Machine-learning estimates, not calculations

When the Ca–Mg complex (Ca_Sn–Mg_Sn) in rutile SnO₂ is calculated with surrogate HSE06 (remark: shallow levels aren't counted), the transition level above valence band (+1/0) is 0.26 eV.

When an Al dopant on a Hf site adjacent to interstitial vanadium in o-HfO₂ (space group Pca2₁) is calculated with estimated HSE06 (remark: shallow levels aren't counted), the transition level above valence band (0/-1) is 4.54 eV.

When the Hf–Cl complex (Hf_Be–Clᵢ) in alpha-BeO is calculated with ML-predicted HSE06 (remark: shallow levels aren't counted), the transition level above valence band (+2/+1) is 3.68 eV.

We ran ML-estimated HSE06 on the Cr–H complex (Crᵢ–Hᵢ) in hexagonal La₂O₃ (remark: shallow levels aren't counted) and found that its transition level above valence band (-1/-2) is 4.95 eV.

When the Sc–H complex (Sc_Si–Hᵢ) in 4H-SiC is calculated with ML-predicted HSE06 (remark: shallow levels aren't counted), the transition level above valence band (0/-2) is 2.62 eV.

We ran ML-predicted HSE06 on the Na–W complex (Na_Al–W_Al) in theta-Al₂O₃ (remark: shallow levels aren't counted) and found that its transition level above valence band (0/-1) is 3.7 eV.

We ran ML-predicted HSE06 on the Se–Na complex (Se_N–Naᵢ) in wurtzite AlN (space group P6₃mc) (remark: shallow levels aren't counted) and found that its transition level above valence band (+1/0) is 4.66 eV.

We ran ML-HSE06 on a vacancy of O next to interstitial Cr in HfZrO4 (space group Pc) (an ordered alloy) (remark: shallow levels aren't counted) and found that its transition level above valence band (-2/-4) is 5.49 eV.

We ran ML-HSE06 on Se on O's site next to interstitial Cl in beta-Ga2O3 (space group C2/m) (remark: shallow levels aren't counted) and found that its transition level above valence band (+3/+1) is 1.21 eV.

We ran ML-HSE06 on the O–Zn complex (O_Si–Zn_Si) in diamond cubic Si (space group Fd-3m) (remark: shallow levels aren't counted) and found that its transition level above valence band (0/-1) is 1.09 eV.

We ran estimated HSE06 on the O–Li complex (O_C–Liᵢ) in C (space group Fd-3m) (remark: shallow levels aren't counted) and found that its transition level above valence band (0/-1) is 3.36 eV.

We ran estimated HSE06 on the Mg–Sn complex (Mg_Si–Sn_Si) in beta-Si₃N₄ (remark: shallow levels aren't counted) and found that its transition level above valence band (0/-1) is 0.83 eV.